At the ML-r²SCAN+rVV10 level, Cu$_2$MnTe$_3$ (P2$_1$/m, No. 11) (remark: probably metallic, and in good metals electrons carry most of the heat) shows a minimum lattice contribution to the thermal conductivity of 0.373 W/(m·K).
According to ML-r²SCAN+rVV10 and r²SCAN, Sr$_2$MgAs$_2$ (Cmc2$_1$, No. 36) has an average ħω_LO of 26.0 meV.
At the ML-r²SCAN+U level, MnFe$_{10}$O$_{16}$ (C222$_1$, No. 20) shows a maximum on-site magnetic moment of 4.1 μB.
At the ML-r²SCAN+rVV10 level, Re(0001) on Sb2O3(100) (valentinite structure) shows a film–substrate separation of 2.27 Å.
At the ML-DFT (r2SCAN) level, ordered Mg$_{0.5}$Zn$_{4.5}$ScAu$_3$ (I4mm, No. 107) shows an unscreened Drude plasma frequency ħω_p of 4.54 eV.
At the ML-r²SCAN+U level, SnVO$_2$ (P2$_1$/c, No. 14) shows a λ at the reflectance dip of 484 nm.
According to ML-DFT (r2SCAN), ZrTi$_2$Cu$_2$Ni$_8$ (P4/mmm, No. 123) has a cohesive energy of 4.91 eV/atom.
At the ML-DFT (r2SCAN) level, the (10-10) surface of Ti2SnO5 (P-3) shows an estimated E$_g$,surf of 1.34 eV.